Within ML-DFT (r2SCAN), Ga₄IrPd in Cmcm, no. 63 is found to have a net magnetic moment of 0.000 μB per atom.